| Compound | Symmetry | System | Theory | Result |
|---|---|---|---|---|
| RbTlTe | Pnma | at 300 K | ML-r2SCAN+rVV10 | isotopically pure lattice thermal conductivity 0.41 W/(m K) |
| KGaGeAs₂ | R3m | - | ML-r2SCAN+rVV10 | mean lattice thermal conductivity with one isotope of each element at 300 K by the Boltzmann equation in r2SCAN 5.9 W/(m K) |
| Ni₂Mn₃O₈ | C2/m | at 300 K | ML-r2SCAN+U | isotopically pure lattice thermal conductivity 26.5 W/(m K) |
| Tl2Ge2Se5 | C2/c | at 300 K | ML-r2SCAN+rVV10 | isotopically pure lattice thermal conductivity 0.36 W/(m K) |
| Mg₂NiCr₃S₈ | R3̄m | at 300 K | ML-r2SCAN meta-GGA | isotopically pure lattice thermal conductivity 8.3 W/(m K) |
| NbO(PO₄) (niobyl phosphate) | R3̄ | temperature: 300 | ML-r2SCAN meta-GGA | mean lattice thermal conductivity with one isotope of each element at 300 K by the Boltzmann equation in r2SCAN 5.6 W/(m K) |
| GeB₃O₆ | Pa3̄ | at 300 K | ML-r2SCAN meta-GGA | isotopically pure lattice thermal conductivity 0.90 W/(m K) |
| Au2Al2SeS3 | C2 | at 300 K | ML-r2SCAN+rVV10 | isotopically pure lattice thermal conductivity 1.75 W/(m K) |
| CdAlBiTe | R3m | at 300 K | ML-r2SCAN+rVV10 | isotopically pure lattice thermal conductivity 6.4 W/(m K) |
| MgAl₄O₇ | C2 | - | ML-r2SCAN meta-GGA | mean lattice thermal conductivity with one isotope of each element at 300 K by the Boltzmann equation in r2SCAN 17.3 W/(m K) |
| Cu₂FeAlO₅ | Pna2₁ | at 300 K | ML-r2SCAN+U | isotopically pure lattice thermal conductivity 5.9 W/(m K) |
| Sr₁₆Sn₂Pt₂Se₁₉ | P1̄ | at 300 K | ML-r2SCAN+rVV10 | isotopically pure lattice thermal conductivity 1.33 W/(m K) |